According to ML-r2SCAN with HSE06 band edges, Li on Mg's site in BaMg3TiN4 (space group Cm) (remark: further charges may be stable) has a transition level ε(0/-) measured from the VBM of 0.60 eV. According to ML-hybrid DFT (HSE06), a selenium vacancy in ZrMgSe3 (space group R-3) (remark: further charges may be stable) has a transition level ε(0/-) measured from the VBM of 1.89 eV. At the ML-hybrid DFT (HSE06) level, a lutetium vacancy in ZrLu2O5 (space group Cmcm) (remark: further charges may be stable) shows a transition level ε(0/-) measured from the VBM of 1.42 eV. At the ML-r2SCAN+rVV10 with HSE06 band edges level, N on Te's site in Ga2GeTe (space group I-42d) (remark: further charges may be stable) shows a transition level ε(0/-) measured from the VBM of 0.00 eV. At the ML-hybrid DFT (HSE06) level, tungsten on the sulfur site in WZrCu6S8 (space group P-1) (remark: further charges may be stable) shows a transition level ε(0/-) measured from the VBM of 1.40 eV. At the ML-hybrid DFT (HSE06) level, a nitrogen substitutional on oxygen in scandium tantalate (ScTaO4) (space group P2/c) (remark: further charges may be stable) shows a transition level ε(0/-) measured from the VBM of 2.17 eV. According to ML-r2SCAN with HSE06 band edges, a nitrogen substitutional on oxygen in MoTmO4F (space group C2/m) (remark: further charges may be stable; 4f levels left out) has a transition level ε(0/-) measured from the VBM of 2.50 eV. At the ML-hybrid DFT (HSE06) level, a mercury vacancy in HgAg2O4 (space group I4_1/a) (remark: further charges may be stable) shows a transition level ε(0/-) measured from the VBM of 0.98 eV. According to ML-hybrid DFT (HSE06), Sb on Se's site in LiGeSe2 (space group P-1) (remark: further charges may be stable) has a transition level ε(0/-) measured from the VBM of 1.11 eV. At the ML-hybrid DFT (HSE06) level, a carbon substitutional on sulfur in HfCsS4 (space group P4/nbm) (remark: further charges may be stable) shows a transition level ε(0/-) measured from the VBM of 1.28 eV. According to ML-hybrid DFT (HSE06), a native oxygen interstitial in Ca2Ge3O8 (space group C2/m) (remark: further charges may be stable) has a transition level ε(0/-) measured from the VBM of 3.31 eV. At the ML-hybrid DFT (HSE06) level, Bi on Sb's site in BaSb2O6 (space group P-31m) (remark: further charges may be stable) shows a transition level ε(0/-) measured from the VBM of 2.88 eV.